# Learned estimates of DFT results for materials that may not exist (not simulated directly)

According to ML-DFT (r2SCAN), Mo(SiO3)2 [P21, no. 4] (remark: without LO-TO splitting) has a highest zone-center phonon frequency of 1135 cm-1.
According to ML-DFT (r2SCAN), the (112) IrGe5 surface [I4/mcm, no. 140] has a surface energy of 0.7 J/m2.
At the ML-DFT (r2SCAN) level, Ga and In on each other's sites in ordered In0.125Ga0.875N [Cm, no. 8] (charge: 0) shows an energy to exchange two nearby atoms of -0.4 eV.
According to ML-DFT (r2SCAN), ordered EuMg1.5Zn0.5 [R-3m, no. 166] has a shear modulus of 21 GPa.
At the ML-hybrid DFT (HSE06) level, BaHf4O9 [P1] shows a predicted band gap of 5.6 eV.
According to ML-HSE06 + SOC, In0.625Al0.0625Ga0.3125As/In0.5Al0.5P on AlP0.75Sb0.25(001) (remark: this method failed a lab check) has an electron barrier from the first layer into the second of 0.5 eV.
At the ML-r2SCAN with HSE06 band edges level, BP (001) with a Ta3Sb overlayer (remark: this method failed a lab check) shows an electron barrier of 1.1 eV.
According to ML-r2SCAN on a learned potential's paths, C migration by the vacancy mechanism in MnNiMoC2 [Immm] (path: the easiest) has a migration barrier of 1.8 eV.
At the ML-DFT (r2SCAN) level, LiHf2ZrRu2Ir3Al2Ga [Imm2, no. 44] shows a shear modulus of 101 GPa.
According to ML-DFT (r2SCAN), the (110) Ho2FeSn6 surface [Cmmm, no. 65] has a work function of 4.2 eV.
At the ML-DFT (r2SCAN) level, AlN (000-1) with a PtBi2 overlayer shows an interface energy of 2.3 J/m².
According to ML-hybrid DFT (HSE06), Zr3Sn3Te4S8 [Pm, no. 6] has a predicted band gap of 0.1 eV.